Estimates for ideal, clean interfaces

cubic TbHg (100)/columbite MgNb₂O₆ (110) by estimated r2SCAN+rVV10 (remark: this method failed a lab check: work of separation) -> work of separation 2.45 J/m²
orthorhombic Ca₂Si (100)/tetragonal CaO₂ (001) by estimated r2SCAN+rVV10 -> work of separation 2.78 J/m²
P21/c MoO2(100) on P-6m2 WC(11-20) by estimated r2SCAN+rVV10 -> work of separation 3.13 J/m²
I4/mmm In(101) on Fm-3m PbSe(100) by estimated r2SCAN+rVV10 (remark: this method failed a lab check: work of separation) -> work of separation 0.61 J/m²
hexagonal Ru (0001)/cubic ScAs (100) by estimated r2SCAN+rVV10 -> work of separation 2.72 J/m²
R-3m KSmS2(0001) on Fm-3m CrN(100) by estimated r2SCAN+rVV10 -> work of separation 0.34 J/m²
P63/m Si3N4(10-10) on F-43m BP(110) by estimated r2SCAN+rVV10 -> work of separation 2.22 J/m²
tetragonal MoO₂ (101)/rhombohedral RbTbS₂ (101̄4) by estimated r2SCAN+rVV10 (remark: this method failed a lab check: work of separation) -> work of separation 1.01 J/m²